{"compound": "triclinic C₁₂H₂₃NO₆", "space_group": "P1, No. 1", "system": "N antisite on the C site (N_{C}), optimal growth conditions for forming the defect", "method": "ML-r2SCAN with HSE06 band edges", "remark": "further charges may be stable", "formation energy (EF = Eg/2) [eV]": 1.4}
{"compound": "W3Al on amorphous HfO2 with 2 O/nm² between them", "method": "ML-r²SCAN", "remark": "a learned potential made the glass", "unrelaxed W_sep [J/m²]": 3.1}
{"compound": "orthorhombic Zn₂CaSi₂O₇", "space_group": "Cmcm, No. 63", "system": "silicon–zinc anti-site defect pair, charge: 0", "method": "ML-r²SCAN", "energy required to interchange two atoms on nearby lattice sites [eV]": 2.3}
{"compound": "Ti6CuGa", "space_group": "I4/mmm", "method": "ML-r²SCAN", "modulus of elasticity in shear [GPa]": 53}
{"compound": "monoclinic BaZn₂Sb₂O₈", "space_group": "P2₁/c, No. 14", "system": "O vacancy (V_{O}), optimal growth conditions for forming the defect", "method": "ML-r2SCAN with HSE06 band edges", "remark": "further charges may be stable", "formation energy (EF = Eg/2) [eV]": 0.8}
{"compound": "orthorhombic Ga₃Nb₃Hf₆Ca₃N₇", "space_group": "Cmcm, No. 63", "system": "(130) facet", "method": "an ML model of the study of adsorption in HSE06 (starting from r2SCAN's structures)", "adsorption energy E_ads of H at the HSE06 level [eV]": -1.2}
{"compound": "Cu7Pd27Pt3Au3", "space_group": "P63/mmc", "system": "(10-12) surface", "method": "ML-r²SCAN", "vacuum work function [eV]": 5.0}
{"compound": "triclinic PdNb₂Ru₇", "space_group": "P1̄, No. 2", "method": "ML-r²SCAN", "predicted electronic band gap [eV]": 0.0}
{"compound": "triclinic NiMnPu₂Li₂F₁₆", "space_group": "P1̄, No. 2", "method": "ML-r2SCAN+U and HSE06", "static k value": 7}
{"compound": "LaGe on GaN(10-10)", "method": "ML-r²SCAN", "interfacial energy σ [J/m²]": 0.7}
{"compound": "cubic TiW (111) [bcc (111)]/hexagonal BeO (101̄0)", "method": "ML-r2SCAN+rVV10", "remark": "this method failed a lab check", "ideal work of separation (W_sep) [J/m²]": 1.5}
{"compound": "orthorhombic BaAu₂P₄ (001)/orthorhombic CaH₂ (011) stack", "method": "ML-r2SCAN+rVV10 with HSE06 band edges", "valence-band offset (BaAu₂P₄ minus CaH₂) [eV]": 1.7}
{"compound": "LiAl2NbN4", "space_group": "P21", "system": "(10-1) surface", "method": "ML-r²SCAN", "VBM depth below vacuum [eV]": 5.0}
{"compound": "H in Cu at 450 K", "method": "ML-r²SCAN", "grain boundary segregation free energy [eV]": -0.2}
{"compound": "hexagonal WSe₂ (0001)/cubic RuSi (110) stack, coincidence cell 2", "method": "ML-r2SCAN+rVV10 with HSE06 band edges", "valence-band offset (WSe₂ minus RuSi) [eV]": -0.3}
{"compound": "tetragonal Cu₁₀Ga₆At₄Se₁₅O₅", "space_group": "I4̄2d, No. 122", "system": "(110) facet", "method": "ML-r²SCAN", "surface energy [J/m²]": 0.3}
{"compound": "amorphous SiO2/HfO2 with an oxide layer of 50% Be and 50% Sn", "method": "ML-r²SCAN", "remark": "a learned potential made the glass; this method failed a lab check; the HfO2 is largely crystalline", "Vth shift [V]": 0.02}
{"compound": "orthorhombic AsVO₅", "space_group": "P2₁2₁2₁, No. 19", "method": "ML-HSE06", "optical dielectric constant": 3.6}
{"compound": "hexagonal lutetium nitride", "space_group": "P6₃/mmc, No. 194", "method": "ML-r²SCAN", "remark": "without LO-TO splitting", "highest optical phonon frequency at Γ [cm^-1]": 505}
{"compound": "SiIrRu2O9", "space_group": "R-3", "method": "ML-r2SCAN+rVV10", "formation enthalpy [eV/atom]": -1.4}
{"compound": "Ru (0001)–Y₂O₃ (110) (bixbyite structure) interface", "method": "ML-r2SCAN+rVV10 with HSE06 band edges", "n-type Schottky barrier height [eV]": 2.4}
{"compound": "Mg3HgO4", "space_group": "Pmn21", "method": "ML-r2SCAN+rVV10", "modulus of elasticity in shear [GPa]": 36}
{"compound": "Nb₂Te₆I homobilayer", "method": "ML-r2SCAN+rVV10", "remark": "this method failed a lab check", "work of adhesion (Wad) [J/m²]": 0.31}
{"compound": "monoclinic Ti₂NiCaO₆", "space_group": "C2/c, No. 15", "system": "absolute temperature 300 K", "method": "ML-r2SCAN+U", "phonon thermal conductivity of the isotopically pure crystal [W/m-K]": 5}
{"compound": "triclinic Ir₂Ni₅Co₂", "space_group": "P1̄, No. 2", "system": "(001) facet", "method": "ML-r²SCAN", "surface energy [J/m²]": 2.4}
{"compound": "rhombohedral silver gallium oxide", "space_group": "R3̄m, No. 166", "system": "silver–gallium anti-site defect pair, charge: 0", "method": "ML-r²SCAN", "energy required to interchange two atoms on nearby lattice sites [eV]": 5.6}
{"compound": "rhombohedral Sr₂Li₂Te₃", "space_group": "R3̄m, No. 166", "method": "ML-HSE06+D3", "predicted electronic band gap [eV]": 2.7}
{"compound": "orthorhombic Pd₅CaSb₂", "space_group": "Immm, No. 71", "method": "ML-r²SCAN", "Drude plasma energy ħΩ_p [eV]": 3.8}
{"compound": "NiVAsO6", "space_group": "P21/m", "method": "ML-HSE06", "optical dielectric constant": 4.8}
{"compound": "amorphous Ge21As23Si11Se45", "method": "an ML model of a learned potential", "density (d) [g/cm^3]": 4.1}
{"compound": "Cs2UO4", "space_group": "R3m", "system": "at 300 K", "method": "ML-r²SCAN", "phonon thermal conductivity of the isotopically pure crystal [W/m-K]": 2.0}
{"compound": "orthorhombic ZnGd₂SrO₅", "space_group": "Pnma, No. 62", "system": "(010) facet", "method": "ML-r2SCAN+rVV10", "surface energy [J/m²]": 1.4}